A fitted model's guesses for materials that may not exist:

Q: What does ML-DD-RSH-CAM with spin-orbit coupling give for monoclinic KYAs₂O₇ (P2₁/m, #11)?
A: The estimated band gap is 8.51 eV.